Estimated by a model fitted to DFT

crystal	theory	remark	ideal work of separation (W_sep) [J m-2]
PdAs₂(111)/Ge₄As₂Te₇(0001) interface	ML-r2SCAN+rVV10	this method failed a lab check: work of separation	0.9
TiRu(111)/ε-GaSe(0001) interface	ML-r2SCAN+rVV10	this method failed a lab check: work of separation	1.53
Fm-3m Al(100) on I4/mcm RbN3(101)	ML-r2SCAN+rVV10	this method failed a lab check: work of separation	0.39
Cmc21 ZrGeTe4(010) on I-42d CuAlSe2(110)	ML-r2SCAN+rVV10	-	0.33
ZrGe(010)/Ta₂C(0001) interface	ML-r2SCAN+rVV10	-	3.81
HfGe₂(001)/PrMg(110) interface	ML-r2SCAN+rVV10	-	2.24
Tb(0001)/PdCu₃(100) interface	ML-r2SCAN+rVV10	-	3.49
P-3m1 Li2CeP2(0001) on R-3m CuInO2(11-20)	ML-r2SCAN+rVV10	-	1.14
NdSe₂(100)/AgAlSe₂(110) interface	ML-r2SCAN+rVV10	-	0.57
Nb₄AlC₃(0001)/Li₂CeP₂(0001) interface	ML-r2SCAN+rVV10	this method failed a lab check: work of separation	2.08
NiSb₂(010)/Sr₂Ge(100) interface	ML-r2SCAN+rVV10	this method failed a lab check: work of separation	1.5
MnPd(001)/trigonal Pr₂O₃(0001) interface	ML-r2SCAN+rVV10	this method failed a lab check: work of separation	1.65
TiGa₃(101)/RuB₂(001) interface	ML-r2SCAN+rVV10	-	3.88
TbMg(111)/Er(0001) interface	ML-r2SCAN+rVV10	-	2.09
CaO(100)/Sr₂Ta₂O₇(010) interface	ML-r2SCAN+rVV10	-	0.73
WN(10-12)/AgScSe₂(10-12) interface	ML-r2SCAN+rVV10	this method failed a lab check: work of separation	2.06